Machine-learning estimates, not calculations

crystal  symmetry  case  functional  remark  result
bixbyite In2O3  -  Cl–vacancy pair moving on the O sublattice, singly positive  estimated r2SCAN  -  migration barrier 2.62 eV
2H-MoS2  P63/mmc  O on S's site next to interstitial N  surrogate HSE06  shallow levels aren't counted  (0/−1) thermodynamic transition level above the valence band edge 0.95 eV
zinc-blende SiGe  F-43m, #216  complex formed by the Ge vacancy and substitutional Sr on the Ge site, ordered alloy  ML-estimated HSE06  shallow levels aren't counted  (0/−1) thermodynamic transition level below the conduction band edge 0.54 eV
monoclinic HfO2  P21/c  Ca on Hf's site next to interstitial N  estimated HSE06  -  pairing energy (Fermi level at the host's own trapped hole's level, isolated defects minus complex) 1.04 eV
ordered crystalline InGaZnO4  -  Te_{i} migration, net charge 0  ML-r2SCAN  -  migration barrier 0.67 eV
HfZrO4  Pc  Ta on Hf's site next to W on Hf's site, an ordered alloy  ML-predicted HSE06  shallow levels aren't counted  (0/−1) thermodynamic transition level above the valence band edge 4.63 eV
tetragonal ZrO2  -  Hf_{i} migration, doubly positive  estimated HSE06  -  migration barrier 1.96 eV
wurtzite AlN  P6_3mc, #186  complex formed by substitutional Sn on the Al site and substitutional Mn on the Al site  ML-HSE06  -  pairing energy (Mn_{Al}⁰ + Sn_{Al}⁺¹ ⇌ (Mn_{Al}–Sn_{Al})⁺¹, isolated defects minus complex) 0.09 eV
wurtzite GaN  P63mc  vacancy of N next to interstitial F  ML-estimated HSE06  -  pairing energy (EF at the VBM, isolated defects minus complex) 1.79 eV
alpha-Al2O3  R-3c, #167  complex formed by substitutional Se on the O site and substitutional Mn on the Al site  surrogate HSE06  -  pairing energy (Mn_{Al}⁻² + Se_{O}⁰ ⇌ (Mn_{Al}–Se_{O})⁻², isolated defects minus complex) 0.7 eV
zinc-blende BAs  -  Pt_{i} migration, net charge 0  ML-predicted r2SCAN  -  migration barrier 1.15 eV
wurtzite BeO  P6_3mc, #186  complex formed by the Be vacancy and substitutional I on the O site  surrogate HSE06  -  pairing energy (EF at the CBM, isolated defects minus complex) 1.22 eV
diamond cubic Si  Fd-3m, #227  complex formed by a Na interstitial and a substitutional Br dopant  estimated HSE06  shallow levels aren't counted  (+1/0) thermodynamic transition level above the valence band edge 0.87 eV
zircon (ZrSiO4)  -  complex formed by a Cl interstitial and substitutional Ge on the Zr site  surrogate HSE06  shallow levels aren't counted  (+2/+1) thermodynamic transition level above the valence band edge 0.55 eV
alpha-quartz SiO2  P3_221, #154  complex formed by a F interstitial and a Cu interstitial  surrogate HSE06  shallow levels aren't counted  (+1/0) thermodynamic transition level above the valence band edge 2.53 eV
wurtzite ZnO  P6_3mc, #186  complex formed by a Cu interstitial and substitutional Ca on the Zn site  ML-HSE06  shallow levels aren't counted  (+2/+1) thermodynamic transition level above the valence band edge 0.9 eV
cubic diamond (C)  -  complex formed by a Cr interstitial and a substitutional Si dopant  ML-estimated HSE06  -  pairing energy (EF at the VBM, isolated defects minus complex) 0.48 eV
cubic GaAs  -  complex formed by a H interstitial and substitutional Na on the Ga site  ML-estimated HSE06  -  pairing energy (neutral pair from neutral constituents, isolated defects minus complex) 2.32 eV
fcc Ni  -  F–vacancy pair moving on the Ni sublattice  ML-predicted r2SCAN  -  migration barrier 1.05 eV
4H-SiC  -  complex formed by a K interstitial and the Si vacancy  ML-predicted HSE06  shallow levels aren't counted  (0/−1) thermodynamic transition level above the valence band edge 1.63 eV
zinc-blende ZnTe  -  H_{i} migration, singly negative  ML-r2SCAN  -  migration barrier 0.85 eV
rutile GeO2  -  Br_{i} migration, singly negative  ML-r2SCAN  -  migration barrier 0.52 eV
rock-salt MgO  -  complex formed by the Mg vacancy and substitutional Fe on the Mg site  ML-predicted HSE06  -  pairing energy (EF at the VBM, isolated defects minus complex) 0.19 eV
ZnS  F-43m  Sn migration by the vacancy mechanism, zinc-blende, on Zn's site, paired with a vacancy of Zn, charge 0  ML-predicted r2SCAN  -  migration barrier 1.62 eV
rock-salt TiN  -  B–vacancy pair moving on the Ti sublattice  ML-r2SCAN  -  migration barrier 3.36 eV
β-Ga2O3  -  complex formed by a Be interstitial and substitutional Ag on the Ga site  ML-estimated HSE06  -  pairing energy (Ag_{Ga}⁻² + Be_{i}⁺² ⇌ (Ag_{Ga}–Be_{i})⁰, isolated defects minus complex) 2.39 eV
Si2N2O  Cmc2_1, #36  complex formed by a C interstitial and substitutional Be on the Si site  surrogate HSE06  shallow levels aren't counted  (0/−1) thermodynamic transition level below the conduction band edge 4.03 eV
h-BN  -  complex formed by the B vacancy and substitutional Ca on the B site  estimated HSE06  -  pairing energy (neutral pair from neutral constituents, isolated defects minus complex) 4.59 eV
zinc-blende GaP  -  Ru_{i} migration, singly positive  ML-predicted HSE06  -  migration barrier 0.9 eV